- Sb2O3 (100)/Os (0001) interface: ML-r²SCAN+rVV10 with HSE06 band edges electron barrier 1.35 eV
- AlF3 (11−20)/Cu (111) interface: ML-r²SCAN+rVV10 with HSE06 band edges electron barrier 1.78 eV
- TeO2 (101)/TiAl (101) interface: ML-r²SCAN+rVV10 with HSE06 band edges electron barrier 1.56 eV
- CaWO4 (112)/Nb (110) interface: ML-r²SCAN+rVV10 with HSE06 band edges electron barrier 1.05 eV
- β-gallia-type Ga2O3 (010)/TiAl (101) interface: ML-r²SCAN+rVV10 with HSE06 band edges electron barrier 0.39 eV
- LiF (110)/CuPd (110) interface: ML-r²SCAN+rVV10 with HSE06 band edges electron barrier 6.25 eV
- LiCl (110)/Cu (111) interface: ML-r²SCAN+rVV10 with HSE06 band edges electron barrier 3.91 eV
- CaMoO4 (001)/Pb (111) interface: ML-r²SCAN+rVV10 with HSE06 band edges electron barrier 0.51 eV